1. CoGa35N36 (110) surface (space group P3m1, #156): ML-r²SCAN surface energy per unit area 1.91 J/m²
2. Rb4HI2F (space group P2/m): ML-HSE06 estimated Eg 4.53 eV
3. CoSb3(PO4)6 (space group P1, #1), neutral oxygen vacancy defect (VO), under oxygen-rich conditions: ML-r²SCAN E_form 2.93 eV
4. FrRb3BaI6 (space group R-3c, #167): ML-HSE06 estimated Eg 4.76 eV
5. ordered Zn2Si0.5Sn0.5MoN4 (space group P1, #1): ML-r²SCAN shear modulus G 75 GPa
6. melt-quenched amorphous (Y2O3)0.35(Al2O3)0.276(HfO2)0.374: ML-r²SCAN (remark: a learned potential made the glass) static relative permittivity εr 15.7
7. Li2Au2GeSe4 (space group C2, #5): ML-HSE06 estimated Eg 2.07 eV
8. AlAu on amorphous HfO2 with 7 O/nm² between them: ML-r²SCAN (remark: a learned potential made the glass; this method failed a lab check) effective work function 4.02 eV
9. SrSc2SiO6 (001) surface (space group P4/nmm, #129), from the bulk band edges: ML-HSE06 E_vac − E_VBM 4.95 eV
10. NbIrPt2 (space group P4/mmm, #123): ML-r²SCAN incompressibility 299 GPa
11. In14Ga3AgTe12Se8 (space group P-1, #2), indium on the selenium site (InSe): ML-HSE06 (remark: further charges may be stable) (0/1+) thermodynamic transition level above the valence band edge 0.89 eV
12. BaPb9W10O40 (space group I-4, #82), potassium dopant on a barium site (KBa): ML-r2SCAN with HSE06 band edges (remark: further charges may be stable) (1−/0) thermodynamic transition level above the valence band edge 0.68 eV
13. bilayer AcBr3: ML-r2SCAN+rVV10 (remark: this method failed a lab check) interfacial work of separation 0.258 J/m²
14. ordered NaSb0.5As2P0.5 (121) surface (space group I-4, #82), from the bulk band edges: ML-HSE06 E_vac − E_VBM 4.74 eV
15. Bi(0001) on MgTiO3(0001) (ilmenite structure): ML-r2SCAN+rVV10 (remark: this method failed a lab check) ideal work of separation (W_sep) 0.39 J/m²
16. Mg2Zn5In8Ni5 (space group R3, #146): ML-r²SCAN plasma frequency ωp 4.34 eV
17. amorphous Si54Y33Al13 oxide: ML-HSE06 (remark: a learned potential made the glass) estimated gap with tail states 5.77 eV
18. ordered Hg0.125Zn0.875Se (space group F-43m, #216), interstitial zinc diffusion, ion charge: 2, path: the easiest: ML-r2SCAN on a learned potential's paths migration energy 0.73 eV
19. MgV2O6(001) (C2/m) on top of BaO(100) (Fm-3m): ML-r2SCAN+rVV10 with HSE06 band edges valence band discontinuity ΔEv (positive if higher in the film) -1.76 eV
20. Cs3SbF8 (space group P6_3mc, #186), fluorine vacancy defect (VF), at the allowed chemical potentials that minimize its formation energy: ML-r2SCAN with HSE06 band edges (remark: further charges may be stable) defect formation energy E^f for a mid-gap Fermi level 0.27 eV
21. Pt(001)/orthorhombic perovskite-structured LaGaO3(010): ML-r2SCAN+rVV10 with HSE06 band edges Schottky barrier Φn 3.30 eV
22. BaCu2O2(100) (I4_1/amd) covered by YB12(100) (Fm-3m): ML-r2SCAN+rVV10 with HSE06 band edges (remark: this method failed a lab check) Schottky barrier Φn 0.70 eV
23. ScPd5Ge (112) surface (space group P4/mmm, #123): ML-RPBE H adsorption energy (RPBE) -0.51 eV
24. a-ZrO2 covered by In3Ca: ML-r²SCAN (remark: a learned potential made the glass; this method failed a lab check) effective work function 3.60 eV
25. Zn2As2O7 (zinc pyroarsenate) (space group C2/c, #15), fluorine dopant on an oxygen site (FO), at the allowed chemical potentials that minimize its formation energy: ML-r2SCAN with HSE06 band edges (remark: further charges may be stable) defect formation energy E^f for a mid-gap Fermi level 0.50 eV
26. melt-quenched amorphous (La2O3)0.29(SiO2)0.503(MgO)0.206: an ML model of a learned potential density 4.59 g/cm³
27. K14Zn7Ga2Te14Se5 (space group Ibam), (010) surface: ML-r²SCAN meta-GGA (r2SCAN) adsorption energy for *S 0.07 eV
28. CuP15 (space group P-1, #2), copper vacancy defect (VCu): ML-HSE06 (remark: further charges may be stable) (1−/0) thermodynamic transition level above the valence band edge 0.34 eV
29. GeTe(11-20) (R3m) on top of Y3Al5O12(110) (Ia-3d): ML-r2SCAN+rVV10 with HSE06 band edges valence band discontinuity ΔEv (positive if higher in the film) 3.86 eV
30. PtF4(010) (Fdd2) on top of Cu2ZnSnS4(100) (I-4): ML-r2SCAN+rVV10 with HSE06 band edges valence band discontinuity ΔEv (positive if higher in the film) -1.41 eV
31. Cr(SH)S (space group Pnma, #62): ML-r²SCAN estimated Eg 1.29 eV
32. Sc2SbSe (space group R-3m), neutral Se vacancy, Se-rich: ML-r²SCAN E_form 4.48 eV